According to ML-r²SCAN, Zr₁₀Zn₅In₂Ag₃ (space group Pm) has a plasma frequency of 2.2 eV.